crystal, space group, method, ρλ along the worst axis [×10⁻¹⁶ Ω m²]
Sn2Ag6CuSe4S4, No. 82, ML-r2SCAN+rVV10, 44.6